Neural-network predictions for real and hypothetical materials (not first-principles results):

At the ML-r2SCAN level, a solid solution of thallium in nickel at a temperature of 800 K shows a free energy change per solute atom on segregation from the bulk to grain boundaries of -0.96 eV.
At the ML-r2SCAN level, Pt in Al at 850 K shows a free energy change per solute atom on segregation from the bulk to grain boundaries of -0.55 eV.
According to ML-r2SCAN, a solid solution of oxygen in cobalt at a temperature of 850 K has a free energy change per solute atom on segregation from the bulk to grain boundaries of -0.99 eV.
At the ML-r2SCAN level, Re in Al at 500 K shows a free energy change per solute atom on segregation from the bulk to grain boundaries of -0.30 eV.
At the ML-r2SCAN level, a solid solution of manganese in gold at a temperature of 600 K shows a free energy change per solute atom on segregation from the bulk to grain boundaries of -0.05 eV.
According to ML-r2SCAN, a solid solution of lead in rhodium at a temperature of 600 K has a free energy change per solute atom on segregation from the bulk to grain boundaries of -0.88 eV.
At the ML-r2SCAN level, a solid solution of oxygen in aluminum at a temperature of 800 K shows a free energy change per solute atom on segregation from the bulk to grain boundaries of -0.30 eV.
At the ML-r2SCAN level, a solid solution of rhenium in copper at a temperature of 450 K shows a free energy change per solute atom on segregation from the bulk to grain boundaries of -0.27 eV.